Surrogate-model predictions

| Crystal | System | Functional | Rate-limiting migration barrier [eV] |
|---|---|---|---|
| 3C-SiC | mobile interstitial N in charge state +3 | ML-predicted HSE06 | 2.9 |